{"formula": "orthorhombic Zr2Rh3Al2", "sg": "Cmmm", "xc": "ML-DFT (r2SCAN)", "predicted energy band gap [eV]": 0.00}